To the reader: each result here is what a machine-learned model estimates the named functional would give, not a calculation or measurement. Some random noise has been added.

For substitutional aluminum on the Si site at the interface of SiGe (110) with an overlayer of Tm (remark: an idealized interface), the surrogate r²SCAN segregation energy per atom (most stable interface position minus a position inside the semiconductor) is -0.7 eV.
The surrogate HSE06 result for the complex binding energy (> 0 is attractive) for neutral defects of a pair made of a substitutional Zn impurity at the Si site and Ru in an interstitial position in zinc-blende SiGe (F-43m, long-range-ordered alloy) is 1.75 eV.
The predicted work of separation (relaxed, with the impurity staying on whichever surface gives the lower energy) for Sn (100) bonded to YF₃ (010) with boron at an areal density of 13.6 nm^-2 in between (remark: this method failed a lab check: a work of adhesion's change between two substrates), using surrogate r2SCAN+rVV10, is about 0.5 J m⁻².
This section concerns a film of Ba (110) on MgSiN₂ (100) with aluminum impurities at 4.2e14 cm⁻² at the interface (remark: this method failed its lab check), whose relaxed separation work (lower of the values for leaving the impurity on the film or on the substrate) in surrogate r2SCAN+rVV10 is 1.55 J m⁻².
If you need the segregation energy (minimum dopant energy over interface sites minus its energy within the semiconductor) for an extra silver atom between lattice sites at the CoSi₂/SiGe (001) interface (remark: an idealized interface), surrogate r²SCAN gives -2.10 eV.
Modelling germanium-site arsenic adjacent to the nitrogen interstitial (As_Ge–Nᵢ) in zinc-blende Si₀.₅Ge₀.₅ (an ordered alloy) with surrogate HSE06, one finds that the E_bind (neutral pair from neutral constituents, isolated defects minus complex) is 1.01 eV.
Next is the Sr_Ge–Mo_i center in diamond-cubic germanium (Fd-3m, #227), where surrogate HSE06 puts the E_bind for neutral pair from neutral constituents (positive means attraction) at about 2.05 eV.
The interface segregation energy for the CuAl₂/Ge (110) interface with the Si_Ge substitutional defect (remark: an idealized interface), according to surrogate r²SCAN, is about 0.0 eV.
For the relaxed film-substrate work of separation of Pt₃Sn (111) on TiC (001) with nitrogen impurities at 1.3e15 cm⁻² where the two meet (remark: not checked against measurements), surrogate r²SCAN yields about 0.37 J m⁻².
The surrogate HSE06 prediction for the binding energy (positive if they attract) (between neutral defects) of Pt_{B}-H_{N} in h-BN (P6_3/mmc, #194) is 7.06 eV.
With the surrogate HSE06 functional, the association energy (energy cost of separating the pair) for neutral pair from neutral constituents for the niobium-indium pair (NbSi–InGe) in zinc blende GeSi (chemically ordered alloy) works out to about 0.6 eV.
For a single silver interstitial at the buried interface of Ga-covered Si (111) (remark: an idealized interface), the surrogate r²SCAN best-site segregation energy is about -2.7 eV.
The table lists the surrogate HSE06 association energy (energy released on pairing) for neutral defects for B on Zn's site next to interstitial Li in wurtzite ZnO (P63mc) as about 1.1 eV.
At the surrogate r²SCAN level, the relaxed work of adhesion for the TiN (001)/Ti-ended Ti₃SiC₂ (0001) interface after the addition of an amount of carbon equivalent to 0.18 ML (remark: not checked against measurements) is about 1.90 J m⁻².
